Surrogate-model predictions

According to ML-predicted HSE06 hybrid DFT, the Si–Te complex (Si_Hf–Te_O) in m-HfO₂ has a binding energy of the complex (n-type limit, EF = Ec, energy released on pairing) of 1.32 eV. According to ML-estimated HSE06 hybrid DFT, Hf on Ti's site next to P on Ti's site in anatase TiO2 in I41/amd has a binding energy of the complex (neutral pair from neutral constituents, energy released on pairing) of 0.09 eV. According to ML-predicted HSE06 hybrid DFT, the Sr–N complex (Sr_Ga–Nᵢ) in beta-Ga₂O₃ has a binding energy of the complex (neutral pair from neutral constituents, energy released on pairing) of 2.16 eV. According to surrogate HSE06 hybrid DFT, the Mg–Ni complex (Mg_Al–Ni_Al) in theta-Al₂O₃ in C2/m has a binding energy of the complex (n-type limit, EF = Ec, energy released on pairing) of -0.87 eV. According to ML-estimated HSE06 hybrid DFT, interstitial C next to interstitial Li in h-BN in P63/mmc has a binding energy of the complex (neutral pair from neutral constituents, energy released on pairing) of 3.66 eV. At the surrogate HSE06 hybrid DFT level, the Si–Sn complex (Si_Al–Sn_Al) in wurtzite AlN in P6₃mc shows a binding energy of the complex (neutral pair from neutral constituents, energy released on pairing) of 2.07 eV. At the ML-estimated HSE06 hybrid DFT level, the Fe–La complex (Fe_Ga–La_Ga) in hexagonal GaN shows a binding energy of the complex (Fe_Ga× + La_Ga• ⇌ (Fe_Ga–La_Ga)•, energy released on pairing) of 0.44 eV. According to estimated HSE06 hybrid DFT, a Si-on-N antisite defect next to vanadium in an interstitial position in β-Si₃N₄ has a binding energy of the complex (Si_N′ + vanadiumᵢ• ⇌ (Si_N–vanadiumᵢ)×, energy released on pairing) of 2.17 eV. At the ML-HSE06 hybrid DFT level, the Hf–Ni complex (Hf_La–Ni_La) in hexagonal La₂O₃ shows a binding energy of the complex (Hf_La• + Ni_La′ ⇌ (Hf_La–Ni_La)×, energy released on pairing) of 0.4 eV. According to surrogate HSE06 hybrid DFT, the Mg–Cl complex (Mg_Si–Clᵢ) in diamond cubic Si has a binding energy of the complex (EF = Ev + Eg/2, energy released on pairing) of 1.63 eV. According to surrogate HSE06 hybrid DFT, the Na–vacancy complex (Na_Zr–V_Hf) in Hf1 O4 Zr1 in Pc (modeled as an ordered alloy) has a binding energy of the complex (neutral pair from neutral constituents, energy released on pairing) of 1.48 eV. According to surrogate HSE06 hybrid DFT, the Ga–Ni complex (Ga_Ge–Niᵢ) in Ge-I has a binding energy of the complex (EF = Ev + Eg/2, energy released on pairing) of 0.11 eV.